Predictions of a model fitted to DFT (not first-principles results):

compound, space group, method, result
monoclinic C6H4IN3, #14, ML-r²SCAN and r²SCAN+rVV10, high-frequency dielectric constant ε_∞ 3.36
triclinic CdIrF6, #2, ML-HSE06 hybrid DFT, high-frequency dielectric constant ε_∞ 2.57
orthorhombic IrZn2F5, #63, ML-r²SCAN0, high-frequency dielectric constant ε_∞ 2.70
monoclinic Tl4In4FeNi3F24, #5, ML-HSE06 hybrid DFT, high-frequency dielectric constant ε_∞ 2.53
orthorhombic K2BC3N3, #43, ML-r2SCAN meta-GGA, high-frequency dielectric constant ε_∞ 2.74
hexagonal Er3CuSnS7, #173, ML-HSE06 hybrid DFT, high-frequency dielectric constant ε_∞ 6.54
tetragonal RaGeO3, #99, ML-r2SCAN meta-GGA, r2SCAN high-frequency relative permittivity 4.01
monoclinic AgAsTi2O6, #15, ML-HSE06 hybrid DFT, high-frequency dielectric constant ε_∞ 4.15
monoclinic Sr2PdIrO6, #12, ML-HSE06 hybrid DFT, high-frequency dielectric constant ε_∞ 6.83
LiAgZrSe3, P21/m, ML-HSE06 hybrid DFT, high-frequency dielectric constant ε_∞ 8.1
rhombohedral BaMg7Pt8O24, #161, "ML-HSE06, on the structure from r²SCAN", electronic contribution to the relative permittivity at the HSE06 level 5.34
Pr17Dy6SbO36, P1, ML-r2SCAN meta-GGA, high-frequency dielectric constant ε_∞ 4.05
BaYAlSe4, R3, ML-HSE06 hybrid DFT, high-frequency dielectric constant ε_∞ 5.43
orthorhombic Ba2Ta2O7, #36, ML-HSE06 hybrid DFT, high-frequency dielectric constant ε_∞ 4.04
Sr3WO6, P21/c, ML-r2SCAN meta-GGA, high-frequency dielectric constant ε_∞ 3.93
U2Nb2O11, P21/c, ML-HSE06 hybrid DFT, high-frequency dielectric constant ε_∞ 4.31
triclinic Sr2InWSO9, #2, ML-r²SCAN+U and HSE06, high-frequency dielectric constant ε_∞ 3.46
tetragonal RaAu2F8, #97, ML-HSE06 hybrid DFT, high-frequency dielectric constant ε_∞ 2.33
tetragonal AgMg2GaS4, #121, ML-r2SCAN meta-GGA, r2SCAN high-frequency relative permittivity 4.77
triclinic C28H30N4O2S2, #2, ML-r2SCAN meta-GGA, r2SCAN high-frequency relative permittivity 3.09
Ca3TeNb2O9, P-1, ML-r²SCAN+U and HSE06, high-frequency dielectric constant ε_∞ 4.35
rhombohedral LiBiSe2, #166, ML-r2SCAN meta-GGA, high-frequency dielectric constant ε_∞ 11.1
triclinic cadmium diarsenate, #2, ML-HSE06 hybrid DFT, high-frequency dielectric constant ε_∞ 3.34
triclinic MgV8(PO4)12, #1, ML-r2SCAN meta-GGA, r2SCAN high-frequency relative permittivity 4.23